Machine-learning estimates for materials that may not exist (not calculations):

Crystal & Space group & Functional & Result \\
\hline
Zn$_{3}$Au$_{5}$ intermetallic & P4/mmm, tetragonal & ML-DFT-r2SCAN & real part of the relative permittivity at 633 nm -16.6 \\
calcium aluminum antimonide Ca$_{3}$AlSb$_{3}$ & P1, triclinic & ML-r2SCAN+rVV10 and r2SCAN & Fröhlich coupling constant α for electrons 0.74 \\